Values estimated by a neural network for possibly hypothetical materials (not calculations)

Task: estimate the ML-r²SCAN+rVV10 result for fluorite-type PrH₂(111)/trigonal Ge₂Sb₂Te₅(0001) (remark: this method failed a lab check).
Answer: work of separation 0.95 J/m²

Q: What does an ML model of a dielectric-dependent hybrid+SOC give for β-Al1.5In0.5O3/β-Al0.75In0.25GaO3 on β-Al0.5In0.25Ga1.25O3(001) (remark: this method failed a lab check)?
A: The electron barrier from the first layer into the second is -0.37 eV.

Task: estimate the ML-r²SCAN+rVV10 with HSE06 band edges result for P63/mmc Ti2GaN(0001) on Fm-3m TmN(100) (remark: this method failed a lab check; 4f levels left out).
Answer: electron barrier -0.19 eV

Q: What does ML-r²SCAN+rVV10 give for the 1L-PdS₂/CoSi₂(111) interface?
A: The unrelaxed work of separation is 1.14 J/m².

Q: What does ML-HSE06 give for a substitutional Te impurity at the N site in CuLaSi₂BN₅ (P1̄) (remark: further charges may be stable)?
A: The transition level above valence band (+1/0) is 2.21 eV.

Task: estimate the ML-r2SCAN result for amorphous Si71La18Al11 oxide (remark: a learned potential made the glass).
Answer: predicted gap with tail states 4.44 eV

Task: estimate the ML-r²SCAN+rVV10 result for the (001) surface plane of ordered Mg₀.₅Hg₀.₅Se (P4̄m2).
Answer: ionization energy 6.13 eV

Q: What does ML-r2SCAN give for a-SiO₂/(Te,Ti)Ox/a-HfO₂ (Te:Ti = 75:25 in the interlayer) (remark: a learned potential made the glass; this method failed a lab check; the HfO2 is largely crystalline)?
A: The threshold shift is -0.784 V.

Q: What does ML-r²SCAN with HSE06 band edges give for a substitutional Cr impurity at the Cu site in HgCu₂GeS₄ (Pmn2₁) (remark: further charges may be stable)?
A: The transition level above valence band (+1/0) is 0.96 eV.

Task: estimate the ML-r2SCAN result for Pb3Sr on amorphous ZrO2 with 4.5 O/nm² between them (remark: a learned potential made the glass).
Answer: unrelaxed work of separation 2.92 J/m²

Task: estimate the ML-r2SCAN result for a-Ge₃₄Hf₃₁Ta₁₈P₁₇ (remark: a learned potential made the glass).
Answer: density 11.04 g/cm³

Task: estimate the ML-r2SCAN result for a dilute Se impurity in Au (gold) (P6₃/mmc).
Answer: heat of solution from its element 0.97 eV

Q: What does ML-HSE06 give for LuSnTaO6 (P212121)?
A: The electronic permittivity is 4.07.

Q: What does ML-HSE06+SOC give for the In₀.₈₇₅Ga₀.₁₂₅As₀.₃₇₅P₀.₆₂₅/InₓAl₁₋ₓP (x = 0.8125) interface, pseudomorphic on GaAs₀.₃₇₅Sb₀.₆₂₅(001) (remark: this method failed a lab check)?
A: The hole barrier from the first layer into the second is 0.20 eV.

Q: What does ML-r2SCAN give for the (201) surface of HfNb2Si6 (Pm)?
A: The work function is 4.42 eV.

Q: What does ML-r2SCAN give for a dilute Ni solute in W (Im-3m)?
A: The heat of solution from its element is 1.28 eV.

Task: estimate the ML-r²SCAN+rVV10 result for amorphous 77.7ZnO-18.7MgO-3.6Ga₂O₃ (mol%) (remark: a learned potential made the glass).
Answer: Young's modulus 94 GPa

Task: estimate the ML-r2SCAN result for Fe₆₃Si₂₁B₁₆ metallic glass (remark: a learned potential made the glass; the modulus is about 15% above a fully relaxed glass's).
Answer: Young's modulus 179 GPa

Q: What does ML-r2SCAN give for Zr3NiGa2N (Fd-3m)?
A: The formation energy is -1.06 eV/atom.

Q: What does ML-HSE06 give for V₁₅AlMg₈O₃₂ (Amm2)?
A: The electronic permittivity is 4.26.

Task: estimate the ML-r2SCAN result for Na₄Te₈Ga₃N (R3m).
Answer: bulk modulus 21.6 GPa

Task: estimate the ML-HSE06 result for AlLiSi₂As₄ (Pc).
Answer: electronic permittivity 9.0

Task: estimate the ML-r²SCAN+rVV10 result for WTeS (Pm).
Answer: bulk modulus 45.5 GPa

Task: estimate the ML-r²SCAN+rVV10 result for the (101) surface plane of Bi₂MnSe₄ (manganese bismuth selenide) (C2/m) (from the bulk band edges).
Answer: ionization energy 4.94 eV

Q: What does ML-r²SCAN+rVV10 give for ZrRhTe₄ (P2/m)?
A: The bulk modulus is 34.3 GPa.

Task: estimate the ML-HSE06+SOC result for the Cd₀.₇₅Mg₀.₂₅S₀.₄₃₇₅Se₀.₅₆₂₅/MgTe interface, pseudomorphic on CdTe(001) (remark: this method failed a lab check).
Answer: hole barrier from the first layer into the second -0.12 eV

Q: What does ML-r2SCAN give for the (140) surface plane of CaNaCl₃ (Pnma)?
A: The surface energy is 0.31 J/m2.

Task: estimate the ML-r2SCAN result for the ErAs/In₂AsP(110) interface.
Answer: interface energy 0.58 J/m²

Q: What does ML-HSE06 give for Li₃CrOS₄H (Pmn2₁)?
A: The predicted band gap is 2.11 eV.

Q: What does ML-HSE06 give for Y₆C₂SeAg₃ (C2/m)?
A: The predicted band gap is 0.00 eV.

Task: estimate the ML-DD-RSH-CAM with spin-orbit coupling result for Ag₄CaF₆ (P1).
Answer: predicted band gap 4.60 eV

Q: What does ML-r2SCAN give for amorphous 60Al₂O₃-26La₂O₃-14Ta₂O₅ (mol%) (remark: a learned potential made the glass)?
A: The static dielectric constant is 14.5.